These calculated values have been blurred a little, so none is exact

crystal & system & method & remark & result \\
\hline
α-quartz SiO2 & extra, interstitial F atom beside Mg at a Si site & approximate HSE06 & Mg_Si–F_i(+1) can rearrange into a lower defect; the host may rearrange around Mg_Si–F_i(+1); Mg_Si–F_i can rearrange into a lower defect; the host may rearrange around Mg_Si(+1); a lower state of Mg_Si(+1) may be missing; F_i can rearrange into a lower defect & energy released by the reaction Mg_Si(+1) + F_i(0) → Mg_Si–F_i(+1) 1.65 eV \\
β-Ga2O3 & Ca at a site normally held by Ga immediately neighbouring a single N atom replacing O & approximate HSE06 & Ca_Ga–N_O(+1) has rearranged away from the named sites; the host may rearrange around Ca_Ga–N_O(+1) & location of ε(+1/-1) above the valence band edge 2.18 eV \\
bulk 2H-MoS2 & nearest-neighbor pair of a H atom at an interstitial site and a H interstitial & approximate HSE06 & - & binding energy evaluated at the conduction band's bottom 1.56 eV \\
wurtzite GaN & Ca at a Ga site beside Al on the Ga site & approximate HSE06 & - & 0/-1 charge-state transition energy above the VBM 0.64 eV \\